Formula; Space group; Method; Result
CaGeB6TeO15; P1; ML-DFT (r2SCAN); CBM effective mass 1.51 m_e
(112) NaBaSi surface; Cmcm; ML-RPBE; RPBE adsorption energy of CO -0.66 eV
Mg₃In₂Ni₄Bi₄; I4̄m2; ML-r2SCAN+rVV10; shear modulus G 35.1 GPa
Pr₃Si₂B₁₅; Pmma; ML-DFT (r2SCAN); ω_p 3.49 eV